ML-r2SCAN meta-GGA predicts that orthorhombic Au$_{2}$Ba$_{4}$F$_{4}$MnS$_{6}$ in Cmce has a ΔH$_{f}$ of -2.31 eV/atom.